Machine-learning estimates, not calculations

- film of NaCl-type TmN(100) on cubic BAs(100): ML-r2SCAN+rVV10 work of interfacial separation 2.51 J/m2
- film of Cu3Au-type HfIr3(100) on trigonal SnSe2(0001): ML-r2SCAN+rVV10 (remark: this method failed a lab check: work of separation) work of interfacial separation 3.21 J/m2